Properties predicted by machine learning for real and hypothetical materials (not simulated directly):

non-crystalline SiMgOxNy (Si:Mg = 56:44, O:N = 61:39) was studied in ML-DFT-r2SCAN (remark: a learned potential made the glass), where its energy of formation equals -2.2 eV/atom.
non-crystalline Si₀.₈₈Sc₀.₁₂O₁.₉₄ was studied in ML-DFT-r2SCAN (remark: a learned potential made the glass), where its energy of formation equals -3.0 eV/atom.
Within ML-DFT-r2SCAN, non-crystalline Ti₀.₅Si₀.₂₉Sr₀.₂₁O₁.₇₉ (remark: a learned potential made the glass) is found to have an energy of formation of -3.1 eV/atom.
non-crystalline Ge₀.₀₃As₀.₄₁Se₀.₄₇S₀.₀₉ was studied in ML-r2SCAN+D3 (remark: a learned potential made the glass), where its energy of formation equals 0.0 eV/atom.
Within ML-DFT-r2SCAN, non-crystalline Si₀.₅₇Ta₀.₄₃O₂.₂₁₅ (remark: a learned potential made the glass) is found to have an energy of formation of -2.9 eV/atom.
Within ML-r2SCAN+D3, non-crystalline Si₀.₁₆As₀.₂₄Te₀.₂₇S₀.₃₃ (remark: a learned potential made the glass) is found to have an energy of formation of -0.2 eV/atom.
Within ML-DFT-r2SCAN, non-crystalline AlYOxNy (Al:Y = 67:33, O:N = 86:14) (remark: a learned potential made the glass) is found to have an energy of formation of -3.0 eV/atom.
amorphous Si58Ta25Al17 oxide was studied in ML-DFT-r2SCAN (remark: a learned potential made the glass), where its energy of formation equals -2.9 eV/atom.
Within ML-DFT-r2SCAN, non-crystalline Si₀.₄₄Al₀.₃₄Mg₀.₁₇Y₀.₀₅O₁.₆₃₅ (remark: a learned potential made the glass) is found to have an energy of formation of -3.0 eV/atom.
Within ML-DFT-r2SCAN, amorphous Sr68Si27Mg5 oxide (remark: a learned potential made the glass) is found to have an energy of formation of -3.1 eV/atom.
Within ML-DFT-r2SCAN, amorphous Si53Ti47 oxide (remark: a learned potential made the glass) is found to have an energy of formation of -2.9 eV/atom.
non-crystalline Ga₀.₂₈As₀.₀₉Te₀.₆₃ was studied in ML-r2SCAN+D3 (remark: a learned potential made the glass), where its energy of formation equals -0.2 eV/atom.
non-crystalline SiTaOxNy (Si:Ta = 72:28, O:N = 77:23) was studied in ML-DFT-r2SCAN (remark: a learned potential made the glass), where its energy of formation equals -2.4 eV/atom.
Within ML-DFT-r2SCAN, non-crystalline SiMgSrOxNy (Si:Mg:Sr = 68:21:11, O:N = 82:18) (remark: a learned potential made the glass) is found to have an energy of formation of -2.6 eV/atom.
Within ML-r2SCAN+D3, amorphous Ga22Si29Sb15Te29Se5 (remark: a learned potential made the glass) is found to have an energy of formation of -0.1 eV/atom.
amorphous As61La39 oxynitride with 20% N was studied in ML-DFT-r2SCAN (remark: a learned potential made the glass), where its energy of formation equals -2.3 eV/atom.